- F impurity in Ag at T = 750 K: ML-DFT-r2SCAN intergranular segregation free energy -0.59 eV